Surrogate-model predictions

zinc-blende AlAs, 1NN complex of Li on the Al sublattice with the H_i defect; ML-estimated HSE06; defect-pair binding energy for Li_Al(0) + H_i(+1) → Li_Al–H_i(+1) 0.79 eV
bulk 2H-WS2, Al on W's site next to a vacancy of S; ML-estimated HSE06; defect-pair binding energy for Al_W(-1) + v_S(0) → Al_W–v_S(-1) 0.42 eV
4H-SiC, substitutional Cl on the C site next to N at an interstitial site; ML-estimated HSE06; binding energy (positive if they attract) (Cl_C(+2) + N_i(-1) → Cl_C–N_i(+1)) 2.05 eV
hexagonal La2O3, S occupying one O site next to the N_O substitutional defect; ML-predicted HSE06; complex binding energy with E_F at mid-gap 0.22 eV
zinc blende BAs, complex formed by Al incorporated on the B sublattice and vanadium in an interstitial position; ML-predicted HSE06 (remark: shallow levels aren't counted); (1+/0) defect level above the top of the valence band 1.39 eV
hexagonal GaN, As atom occupying a N site paired with Y on the Ga site; surrogate HSE06 (remark: shallow levels aren't counted); transition level above valence band (+2/+1) 0.12 eV
wurtzite AlN, Mg-on-Al substitution adjacent to the Ag-on-Al substitution; ML-HSE06 (remark: shallow levels aren't counted); distance of the 0/-1 level below the conduction band 4.73 eV
α-Al2O3, Co interstitial paired with a Fe atom at an interstitial site; ML-HSE06; pair binding energy (Co_i(+2) + Fe_i(+1) → Co_i–Fe_i(+3)) -0.45 eV
bulk 2H-WSe2, scandium in place of one tungsten atom paired with a V_W vacancy; ML-estimated HSE06 (remark: shallow levels aren't counted); -2/-3 level below the conduction band minimum 0.3 eV
c-Si, Pt replacing a Si atom next to interstitial Cu; ML-predicted HSE06; defect-pair binding energy for Pt_Si(-1) + Cu_i(+1) → Pt_Si–Cu_i(0) 0.85 eV
HfZrO4, interstitial As [+3], ordered ferroelectric; surrogate HSE06; activation energy for migration 2.06 eV
monoclinic HfO2, Ca on Hf's site next to interstitial Cr; ML-predicted HSE06; binding energy for Ca_Hf(-2) + Cr_i(0) → Ca_Hf–Cr_i(-2) 0.37 eV
diamond-cubic Ge, Mn at an interstitial site adjacent to interstitial Li; ML-predicted HSE06; Fermi-level-dependent binding energy at the valence band's top -0.18 eV
wurtzite ZnO in P63mc, Ag substituting for Zn immediately neighbouring the Co interstitial; ML-predicted HSE06; pair binding energy at total charge +1 1.53 eV
beta-Ga2O3 in C2/m, nearest-neighbour configuration of substitutional Se on the O site and one Be atom in place of a host Ga atom; surrogate HSE06; reaction energy gain for Be_Ga(-1) + Se_O(0) → Be_Ga–Se_O(-1) 0.49 eV
monoclinic ZrO2 in P21/c, C substituting for O adjacent to substitutional Ba on the Zr site; ML-estimated HSE06 (remark: shallow levels aren't counted); energy of the -2/-4 transition above the valence band top 4.21 eV
rutile SnO2 in P42/mnm, Hf_Sn-Hf_Sn pair; ML-estimated HSE06 (remark: shallow levels aren't counted); +1/0 charge-state transition energy above the VBM 0.33 eV
tetragonal SrTiO3 in I4/mcm, single Cd atom replacing Sr with one Fe atom in place of a host Ti atom as its nearest neighbour; estimated HSE06; defect-pair binding energy for Cd_Sr(0) + Fe_Ti(+1) + h⁺ → Cd_Sr–Fe_Ti(+2) 0.15 eV
zinc-blende InP, As on In's site next to B on In's site; ML-HSE06; charge-neutral pair binding energy 0.13 eV
C in Fd-3m, interstitial iron next to an extra, interstitial lithium atom; ML-estimated HSE06 (remark: shallow levels aren't counted); transition level for +2/+1 relative to the VBM 2.05 eV
orthorhombic Si2N2O, Te on the O site beside S on the N site; ML-HSE06; binding energy (positive if they attract) (S_N(-1) + Te_O(0) → S_N–Te_O(-1)) 0.71 eV
β-Si3N4, Sn on Si's site next to interstitial Fe; estimated HSE06 (remark: shallow levels aren't counted); ε(+1/0) referenced to the valence band edge 2.94 eV
rock-salt MgO, Mn interstitial, q = +3; ML-estimated r2SCAN; rate-limiting migration barrier 0.93 eV
SiGe, C interstitial in the -2 charge state, ordered zinc-blende; estimated r2SCAN; migration barrier 0.83 eV
alpha-quartz SiO2 in P3221, Al on Si's site next to Nb on Si's site; ML-predicted HSE06; binding energy in the neutral charge state 4.39 eV
ZB GaAs, Si on As's site next to interstitial Fe; ML-predicted HSE06; reaction energy gain for Si_As(-1) + Fe_i(+1) → Si_As–Fe_i(0) 0.52 eV
CaF2 in Fm-3m, complex of sodium in place of one calcium atom and tellurium at a fluorine site; ML-predicted HSE06; binding energy (positive if they attract) (Na_Ca(0) + Te_F(+4) → Na_Ca–Te_F(+4)) 3.19 eV
zinc-blende GaP, I_P-Si_Ga complex; ML-predicted HSE06 (remark: shallow levels aren't counted); +1/-1 thermodynamic level (from VBM) 2.2 eV
litharge-type SnO, mobile interstitial La carrying total charge +3; estimated HSE06; migration barrier 1.14 eV
C-type Sc2O3, complex of Be on the Sc site and interstitial C; ML-HSE06; binding energy (positive if they attract) (Be_Sc(-1) + C_i(+4) → Be_Sc–C_i(+3)) 3.33 eV
bixbyite In2O3 in Ia-3, interstitial Cu with the S-on-O substitution as its nearest neighbour; ML-predicted HSE06 (remark: shallow levels aren't counted); transition level above valence band (+4/+3) 0.79 eV
CuAu-I ordered InGaAs2 in P-4m2, nearest-neighbor pair of a Ni_i interstitial and a K atom at an interstitial site, an ordered alloy; estimated HSE06; defect-pair binding energy for K_i(+1) + Ni_i(0) → K_i–Ni_i(+1) 0.08 eV